Estimated by a model fitted to DFT

According to ML-estimated r²SCAN+rVV10, thorium monoselenide (100) on top of gallium arsenide (110) (remark: this method failed a lab check: work of separation) has a W_sep of 1.2 J/m2.

According to ML-estimated r²SCAN+rVV10, Fddd TiGe2(010) on Pm-3m VTc(111) has a W_sep of 4.3 J/m2.

At the ML-estimated r²SCAN+rVV10 level, tantalum carbide (100) on top of V3B4(110) shows a W_sep of 3.9 J/m2.

According to ML-estimated r²SCAN+rVV10, strontium titanate (110) on top of barium molybdate (001) has a W_sep of 0.9 J/m2.

At the ML-estimated r²SCAN+rVV10 level, NbPd3(101) on top of Gd2BiO2(103) shows a W_sep of 2.8 J/m2.

At the ML-estimated r²SCAN+rVV10 level, Zn(0001) on LaAlO3(10−14) (rhombohedral perovskite structure) (remark: this method failed a lab check: a work of adhesion's change between two substrates) shows a W_sep of 0.8 J/m2.

According to ML-estimated r²SCAN+rVV10, platinum(001) deposited on W-terminated tungsten carbide (0001) (tungsten carbide structure) (remark: this method has passed no lab check, and failed one on pairs that react) has a W_sep of 6 J/m2.

At the ML-estimated r²SCAN+rVV10 level, YGe(010) on top of tin(100) shows a W_sep of 1.6 J/m2.